Estimates, from a fitted model

Meanwhile, the ML-estimated fundamental band gap of Eu2Ge2OS6Sn is 1.38 eV.
Meanwhile, the ML-estimated fundamental band gap of HfNd1.9Pr0.1S5 is 1.83 eV.
Meanwhile, the ML-estimated fundamental band gap of V2Cu5Cl0.05O9.95 is 2.66 eV.
Meanwhile, the ML-estimated fundamental band gap of CsPbBr2.13Cl0.87 is 2.06 eV.
Meanwhile, the ML-estimated fundamental band gap of Cd3Ge2K2S8 [C2] is 2.68 eV.
Meanwhile, the ML-estimated fundamental band gap of BInO2Te is 1.38 eV.
Meanwhile, the ML-estimated fundamental band gap of Sr2S3As2O2 is 2.17 eV.
Meanwhile, the ML-estimated fundamental band gap of CsPbI0.25Br2.75 is 2.13 eV.
Meanwhile, the ML-estimated fundamental band gap of Br4CuK is 1.50 eV.
Meanwhile, the ML-estimated fundamental band gap of Cu3Eu2NaS5 is 1.28 eV.
Meanwhile, the ML-estimated fundamental band gap of MnCd3Ni10Sn6O21 is 2.40 eV.
Meanwhile, the ML-estimated fundamental band gap of Ca2Mo3S10Si is 1.38 eV.